Crystal	Symmetry	Functional	Phonon free energy at 600 K [meV per atom]
GaAl$_{2}$La$_{7}$O$_{12}$	Cm	ML-DFT-r2SCAN	-87
BiTeO$_{3}$Cl	Pnma	ML-DFT-r2SCAN	-122
Ni$_{3}$Cs$_{2}$S$_{4}$	Fmmm	ML-DFT-r2SCAN	-149
Mg$_{4}$HfB$_{4}$O$_{12}$	P4/mmm	ML-DFT-r2SCAN	20
In$_{5}$CoLa	P4/mmm	ML-DFT-r2SCAN	-217
Rb$_{2}$Te$_{2}$	Pbam	ML-r²SCAN+rVV10	-280
CdAg$_{2}$SiSe$_{2}$Te$_{2}$	Fmm2	ML-DFT-r2SCAN	-222
MgFe2S4	Fd-3m	ML-DFT-r2SCAN	-110
V$_{4}$Si$_{7}$Pt	Cm	ML-DFT-r2SCAN	-66
InSiS$_{3}$	P-31m	ML-r²SCAN+rVV10	-107
UMn$_{2}$CdO$_{6}$	R3	ML-r²SCAN+U	-84
Y$_{7}$Tb$_{2}$AcSO$_{14}$	P-1	ML-DFT-r2SCAN	-73